Crystal & Symmetry & System & Method & Remark & Result \\
\hline
ordered In₁.₅Al₀.₅F₃ & Immm & - & ML-hybrid DFT (HSE06) & - & electronic permittivity 3.78 \\
lithium lanthanum vanadium oxide (LiLa₂VO₆) & C2 & - & ML-DFT (r2SCAN) & - & estimated band gap 3.21 eV \\
Ir₈Ta₂NO₃ & Cm & - & ML-DFT (r2SCAN) & - & estimated band gap 0.00 eV \\
Ca2AgIn & Pmma & - & ML-PBEsol+SOC & - & phonon-limited resistivity at 300 K 22.8 μΩ cm \\
LaSnSe3 & P21/c & Sn vacancy, in the growth that favours it most & ML-r²SCAN+rVV10 with HSE06 band edges & further charges may be stable & formation energy with Fermi level in mid gap 0.79 eV \\
bilayer ThO₃ & - & - & ML-r²SCAN+rVV10 & this method failed a lab check & work of separation 0.438 J/m² \\
Ni(001) on top of Sc₂Si₂O₇(111) & - & - & ML-r²SCAN+rVV10 with HSE06 band edges & - & electron barrier 2.20 eV \\
a-SiO₂/a-HfO₂ heterostructure with a ternary oxide interlayer of 50 cation% Tm and 50 cation% U & - & - & ML-DFT (r2SCAN) & a learned potential made the glass; this method failed a lab check; the HfO2 is largely crystalline & threshold shift -0.113 V \\
thallium oxide (TlO) & I4/mcm & (310) surface & ML-r²SCAN+rVV10 & - & ionization energy 5.38 eV \\
amorphous Si66Zr17N17 oxynitride with 43% N & - & - & ML-r²SCAN+rVV10 & a learned potential made the glass & formation energy -2.07 eV/atom \\
Sc2O2Se & P63/mmc & - & ML-DFT (r2SCAN) & - & static dielectric constant 17.3 \\
Hf/SiGe(110) Schottky contact & - & - & ML-DFT (r2SCAN) & - & interface energy -0.78 J/m² \\
Ge₀.₅₁Si₀.₃₈Se₀.₁₁ glass & - & - & ML-r²SCAN+D3 & a learned potential made the glass & formation energy -0.18 eV/atom \\
platinum scandium oxide (Pt₂ScO₆) & P3̄1m & - & ML-DFT (r2SCAN) & - & bulk modulus 187 GPa \\
SrC2O2N2 & Cc & - & ML-DFT (r2SCAN) & - & electron effective mass 3.4 electron masses \\
BaTiO₃ (barium titanate) & P4mm & O-site N (NO) & an ML model of the study of a defect (r²SCAN, against HSE06's band edges) & further charges may be stable & defect's formation energy in mid-gap, under the growth that favours it 1.80 eV \\
(101̄1)-oriented Sc₄Y₇AsN₁₂ surface & P3m1 & from the bulk band edges & ML-DFT (r2SCAN) & - & ionization energy 3.22 eV \\
strontium dysprosium niobium oxide (Sr₂DyNbO₆) & P2₁/c & Nb-site W (WNb), under the most favorable growth conditions for the defect & ML-r²SCAN with HSE06 band edges & further charges may be stable & formation energy with Fermi level in mid gap -1.43 eV \\
silver magnesium tin sulfide (Ag₂MgSnS₄) & I4̄ & (102) surface & ML-RPBE & - & adsorption energy of OH by RPBE 0.34 eV \\
AgNbO3/SrZr0.75Hf0.25O3 on Ba0.5Pb0.5SnO3(001) & - & - & an ML model of a dielectric-dependent hybrid+SOC & this method failed a lab check & hole barrier from the first layer into the second 1.18 eV \\
sodium strontium lead sulfide (Na₂SrPbS₄) & I4̄2m & (001) surface, from the bulk band edges & ML-hybrid DFT (HSE06) & - & ionization energy 5.30 eV \\
amorphous La57S43 oxynitride with 13% N & - & - & ML-DFT (r2SCAN) & a learned potential made the glass & estimated gap with tail states 3.46 eV \\
amorphous Ge17Se51Te32 & - & - & ML-DFT (r2SCAN) & a learned potential made the glass & static dielectric constant 14.4 \\
strontium titanium technetium oxide (Sr₁₆Ti₉Tc₇O₄₈) & Fm3̄m & neutral O monovacancy (VO), in the oxygen-rich limit & ML-r²SCAN+U & - & formation energy 4.83 eV \\
intermetallic MnGa₂Al₆ & P6̄2m & - & ML-DFT-PBEsol & - & formation energy -0.05 eV per atom \\
V₂C/O-terminated diamond(110) Schottky contact & - & - & ML-r²SCAN with HSE06 band edges & this method failed a lab check & electron barrier 3.34 eV \\
CuPdP2O7 & C2 & - & ML-r²SCAN+U and HSE06 & - & electronic permittivity 3.51 \\
Th₄GeP₂ & I4̄2d & - & ML-r²SCAN+rVV10 & - & plasma frequency 2.47 eV \\
PdSeS & P4̄ & - & ML-r²SCAN+rVV10 & - & mean lattice thermal conductivity with one isotope of each element at 300 K by the Boltzmann equation in r2SCAN 11.0 W/(m K) \\
yttrium manganese vanadium oxide (YMn₃V₂O₁₂) & Cm & neutral Mn monovacancy (v_Mn), in the manganese-rich limit & ML-DFT (r2SCAN) & - & formation energy 7.28 eV \\
Pt₃Sn(111) on top of B₂O₃(011̄1) & - & - & ML-r²SCAN+rVV10 & this method failed a lab check & work of separation 0.36 J/m² \\
LaAl₀.₂₅Sc₀.₇₅O₃–SrSnO₃ heterointerface, pseudomorphic on BaSn₀.₂₅Ti₀.₇₅O₃(001) & - & - & an ML model of a dielectric-dependent hybrid+SOC & this method failed a lab check & electron barrier from the first layer into the second -2.58 eV \\